Approximate values: calculated results with some random noise added.

If you need the ε(+/0) − Ev for the Sn_{C}–Hᵢ complex in cubic diamond (C), approximate DFT (r2SCAN) gives 2.1 eV.
The approximate DFT (r2SCAN) data give the ε(6+/+) − Ev for the N_{O}–Sb_{Sn} complex in tetragonal rutile O₂Sn (remark: N_O–Sb_Sn(+6) may not be converged; the host may rearrange around N_O–Sb_Sn(+6)) as about -0.8 eV.
System: a vacancy of O next to a vacancy of O in monoclinic ZrO2 (P21/c); functional: approximate PBE0; ε(+/0) − Ev: about 4.7 eV.
The predicted ε(+/0) − Ev for the Ga_{Al}–La_{Al} complex in corundum (Al₂O₃), using approximate hybrid DFT (HSE06), is about 0.75 eV.
The ε(2+/+) − Ev that approximate PBE0 assigns to the Sr_{Hf}–Y_{Hf} complex in monoclinic HfO₄Zr (Pc, No. 7, modeled as an ordered alloy) (remark: the host may rearrange around Sr_Hf–Y_Hf(+2); the host may rearrange around Sr_Hf–Y_Hf(+1)) is 0.5 eV.
What does approximate PBE0 give for the ε(0/−) − Ev of the B_{N}–C_{N} complex in h-BN (P6₃/mmc, No. 194)? about 3.6 eV.
The ε(0/−) − Ev for the N_{C}–O_{C} complex in cubic C (Fd-3m, No. 227), according to approximate DFT (r2SCAN), is about 4.17 eV.
In the case of the Cl_{C}–Ti_{Si} complex in 4H-CSi, the ε(+/0) − Ev from approximate DFT (r2SCAN) is about 2.36 eV.
According to approximate PBE0, the ε(2−/4−) − Ev for the Ba_{Hf}–Sr_{Hf} complex in m-HfO₂ equals about 3.04 eV.
The entry for the B_{Ga}–O_{As} complex in zincblende AsGa (remark: B_Ga–O_As(-3) has rearranged away from the named sites) records the approximate DFT (r2SCAN) ε(−/3−) − Ev as 0.93 eV.
Approximate DFT (r2SCAN) ε(4+/3+) − Ev for the Al_{Ga}–N_{O} complex in β-Ga₂O₃ (remark: Al_Ga–N_O(+4) has rearranged away from the named sites; Al_Ga–N_O(+3) has rearranged away from the named sites; the host may rearrange around Al_Ga–N_O(+4)): 0.15 eV.
Modelling interstitial Si in diamond cubic Si (Fd-3m) with approximate DFT (r2SCAN), one finds that the ε(2+/0) − Ev is 0.7 eV.
For reference, the approximate hybrid DFT (HSE06) ε(+/0) − Ev for the Sc_{Hf}–Hᵢ complex in monoclinic HfO₂ is 0.4 eV.
With the approximate PBE0 functional, the ε(2+/+) − Ev for the Si_{Ga}–Ti_{Ga} complex in beta-Ga₂O₃ (C2/m, No. 12) works out to about 2.86 eV.
Method: approximate DFT (r2SCAN); property: ε(−/2−) − Ev; structure: the Lu_{Hf}–W_{Hf} complex in m-HfO₂; value: about 4.57 eV.
In the approximate PBE0 description of the Al_{Si}–Mg_{Si} complex in alpha-quartz O₂Si (P3₂21, No. 154) (remark: Al_Si–Mg_Si(-3) may not be converged), the ε(2−/3−) − Ev is about 5.0 eV.
